compound  functional  remark  average coordination number
melt-quenched amorphous molybdenum-zirconium-cobalt-carbon (59 at.% Mo, 24 at.% Zr, 10 at.% Co and 7 at.% C)  ML-r2SCAN  a learned potential made the glass  12.3
melt-quenched amorphous iron-yttrium-silicon (66 at.% Fe, 16 at.% Y and 18 at.% Si)  ML-r2SCAN  a learned potential made the glass  12.0
melt-quenched amorphous iron-silicon-boron (67 at.% Fe, 14 at.% Si and 19 at.% B)  ML-r2SCAN  a learned potential made the glass  12.0
glassy germanium-boron-tellurium (25 at.% Ge, 26 at.% B and 49 at.% Te)  ML-r²SCAN+rVV10  a learned potential made the glass  3.4